# Learned estimates of DFT results for possibly hypothetical materials (not first-principles results)

formula	space group	theory	result
Ba4Te3Se	Pmmm	ML-r²SCAN+rVV10	vibrational free energy (298 K) -74 meV/atom
Cu4Si4Se5S5	#5	ML-r²SCAN + SOC	valence spin splitting 0.28 meV
K2Ca3Br8	#12	ML-HSE06	predicted least direct gap 5.96 eV
BaVAu3	#36	ML-r²SCAN+rVV10	lowest plasma frequency 1.51 eV